Estimates, from a fitted model

ML-estimated band gap energy [electron volts]:
ZnY₂Se₄ | 1.81
CdP₂Se₄ | 1.92
Sn0.91In0.09S [Pnma] | 1.09
Cr₄PbO₇ | 2.13
Zn₀.₃₄Ga₀.₈Sb₀.₆₆Te₀.₂ | 0.92
B0.9Tl0.1N | 3.70
H₁.₉Mg₀.₁ | 11.61
Cs₂NaLu₀.₃Eu₀.₇Cl₆ | 3.34
AlYBa₂Te₅ | 1.46
Sc₀.₉Y₀.₁N [Fm3̄m, No. 225] | 1.28
La₃CuGeSe₄.₂S₂.₈ | 2.14
GaInMgTe₄ [I4̄, No. 82] | 1.73
Ni2Te2.96C0.04O8 | 3.86
AgYSe₂ [P2₁/c, No. 14] | 1.80
AgLaSTe [P4/nmm, No. 129] | 1.81
Pb₀.₇₅Sn₀.₂₅BiS₂Cl | 1.47
barium cuprate | 1.38
ZnMn₂Sr₂Se₂O₂ [I4/mmm, No. 139] | 1.91
Te₀.₉Se₀.₁ | 0.47
Ga₁.₅Tl₀.₅Se₂.₂ | 2.17
NbFeP₀.₂Sb₀.₈ | 0.49
Ba2Bi0.95In0.05SbS5 | 1.67
TiGd₂N₂O₂ | 1.73
SrAs2Ga2 | 0.74